# Machine-learning estimates (not first-principles results)

Task: estimate the ML-r2SCAN, quasi-harmonic to first order result for La4Mg7Ge6 (space group C2/m).
Answer: average linear CTE at room temperature (r2SCAN) 14.0 ppm/K

Q: What does ML-r2SCAN give for CuAg5 (space group P-62m)?
A: The plasma energy ħω_p is 8.37 eV.

Q: What does an ML model of a dielectric-dependent hybrid + SOC give for the BiAlO3/Ba0.5Pb0.5TiO3 interface (substrate: SrTiO3(001)) (remark: this method failed a lab check)?
A: The valence band offset ΔEv (positive if lower in Ba0.5Pb0.5TiO3) is -0.38 eV.

Task: estimate the ML-r2SCAN+rVV10 with HSE06 band edges result for Se on the Au site in orthorhombic AuRbSe (space group Cmcm, No. 63) (remark: further charges may be stable).
Answer: acceptor ionization energy (0/-1) 1.15 eV

Q: What does ML-r2SCAN give for Rb2Sr2Sn7Ge13Pt2 (space group R-3m)?
A: The predicted bandgap is 0.00 eV.

Task: estimate the ML-r2SCAN+rVV10 result for amorphous InGeSe (atomic ratio In:Ge:Se = 23:22:55) (remark: a learned potential made the glass).
Answer: formation energy per atom -0.36 eV per atom

Q: What does ML-r2SCAN+rVV10 give for Ti3AlN (111) [Pm-3m] with a LaPt2 (111) [Fd-3m] overlayer (remark: this method failed a lab check)?
A: The interfacial work of separation is 3.58 J m⁻².

Q: What does ML-r2SCAN give for a neutral O vacancy defect in monoclinic RuSe2O6 (space group P21/c, No. 14) (O-rich conditions)?
A: The E_form is 2.45 eV.